Estimated by a model fitted to DFT

| formula | method | W_sep [J/m2] |
|---|---|---|
| Tm₂O₂S (0001) on Bi₂O₂Se (101) | ML-r2SCAN+rVV10 | 0.6 |